Estimated by a model fitted to DFT

bulk 2H-WS2, Be atom occupying a W site next to Cu on the W site
functional: ML-estimated HSE06
E_B (neutral): 0.91 eV

silicon, interstitial Si immediately neighbouring an extra C atom between lattice sites
functional: ML-estimated HSE06
Fermi-level-dependent binding energy at the valence band's top: 2.2 eV

wurtzite GaN, N atom at an interstitial site beside a F interstitial
functional: ML-predicted HSE06
complex binding energy, F_i(-1) + N_i(-1) → F_i–N_i(-2): 0.16 eV

zinc-blende CdTe, Ca on Cd's site next to P on Te's site
functional: ML-HSE06
binding energy with pair and constituents neutral: 0.24 eV